Surrogate-model predictions

Formula; Space group; System; Theory; Remark; Result
4H-SiC; -; interstitial Cr atom and one F atom in place of a host C atom side by side; ML-HSE06; shallow levels aren't counted; thermodynamic charge transition level (0/-1) from the valence band 2.83 eV
monoclinic HfO2; P21/c; nearest-neighbor pair of an iron atom at an interstitial site and magnesium on the hafnium site; ML-estimated HSE06; -; binding energy (Fermi level at mid-gap) 1.41 eV
HfZrO4; Pc; Zn_Zr substitutional defect adjacent to the Cu interstitial, an ordered alloy; ML-predicted HSE06; -; binding energy (positive if they attract) (Zn_Zr(-2) + Cu_i(-1) → Zn_Zr–Cu_i(-3)) 0.49 eV
α-Al2O3; -; substitutional S on the O sublattice next to Zr substituting for Al; ML-estimated HSE06; -; stabilization energy of the pair in S_O(0) + Zr_Al(-1) + e⁻ → S_O–Zr_Al(-2) 0.72 eV